Au3 P4 Pd4 Pt1 (I4mm)
functional: ML-r2SCAN meta-GGA
electron-phonon resistivity at 300 K: 35.2 μΩ cm

Co1 Ni1 Zn2 (Fm-3m)
functional: ML-DFT (PBEsol)
electron-phonon resistivity at 300 K: 5.2 μΩ cm

Mg9 Sc2 Sr1 (R-3m)
functional: ML-r2SCAN meta-GGA
electron-phonon resistivity at 300 K: 25.4 μΩ cm

Ge3 La1 Os1 (I4mm)
functional: ML-r2SCAN meta-GGA
electron-phonon resistivity at 300 K: 31.0 μΩ cm